{"compound": "InRuIrSn", "space_group": "I-4m2", "method": "ML-r2SCAN", "plasma frequency [eV]": 4.95}
{"compound": "(001)-oriented Sc6C5 surface", "space_group": "I4/mmm", "method": "ML-r2SCAN", "γ_surf [J/m^2]": 1.15}